- NaCd2AuS4 [Cmmm]: ML-DFT-r2SCAN average electron effective mass 0.44 m_e
- GdW<sub>16</sub>O<sub>44</sub> [P1, #1]: ML-r2SCAN+U average electron effective mass 1.35 m_e
- CsK<sub>2</sub>PbCl<sub>5</sub> [Immm, #71]: ML-r2SCAN+rVV10 average electron effective mass 0.67 m_e
- NiV<sub>2</sub>O<sub>7</sub> [R-3, #148]: ML-r2SCAN+U average electron effective mass 2.72 m_e
- Cs2RbMg3F9 [R-3m]: ML-r2SCAN+rVV10 average electron effective mass 0.47 m_e
- NaAgRh<sub>2</sub>O<sub>4</sub> [P6<sub>3</sub>/mmc, #194]: ML-r2SCAN+rVV10 average electron effective mass 0.81 m_e
- Pb<sub>2</sub>CdSe<sub>2</sub>Cl<sub>2</sub> [C2/m, #12]: ML-r2SCAN+rVV10 average electron effective mass 0.40 m_e
- NaZnGaBr<sub>4</sub> [P2<sub>1</sub>/m, #11]: ML-r2SCAN+rVV10 average electron effective mass 0.77 m_e